Estimated by a model fitted to DFT

| formula | theory | remark | ideal work of separation [J/m2] |
|---|---|---|---|
| film of zirconium silicon selenide (001) on Cu2CdSiS4(010) | ML-r2SCAN+rVV10 | this method failed a lab check: work of separation | 0.29 |
| film of pentavanadium trisilicide (100) on AuZn(110) | ML-r2SCAN+rVV10 | - | 3.25 |
| Fm-3m Al(100) on Fm-3m LaBi(100) | ML-r2SCAN+rVV10 | - | 1.14 |
| film of zinc(0001) on lead chloride (001) | ML-r2SCAN+rVV10 | this method failed a lab check: work of separation | 0.42 |
| Pnma SrHfO3(010) on F-43m TiNiSn(100) | ML-r2SCAN+rVV10 | - | 1.61 |
| film of Co2MnGa(110) on ytterbium disilicide (10-11) | ML-r2SCAN+rVV10 | - | 2.97 |
| film of Ti5Al2C3(0001) on molybdenum phosphide (10-11) | ML-r2SCAN+rVV10 | - | 4.5 |
| film of niobium-germanium(110) on hafnium dodecaboride (110) | ML-r2SCAN+rVV10 | - | 5.95 |